crystal  functional  remark  electron Schottky barrier [eV]
SiC2N4(100) (Pn-3m) contacted by ZrC(100) (Fm-3m)  ML-r2SCAN+rVV10 with HSE06 band edges  this method failed a lab check  3.39
HfSiO4(100) (I41/amd) contacted by Cu(111) (Fm-3m), coincidence cell 4  ML-r2SCAN+rVV10 with HSE06 band edges  this method failed a lab check  2.67
Ge2Sb2Te5(0001) (P-3m1) contacted by CuMnAs(110) (P4/nmm)  ML-r2SCAN+rVV10 with HSE06 band edges  this method failed a lab check  -0.03
MgCN2(11-20) (R-3m) contacted by Th(100) (Fm-3m)  ML-r2SCAN+rVV10 with HSE06 band edges  this method failed a lab check  1.55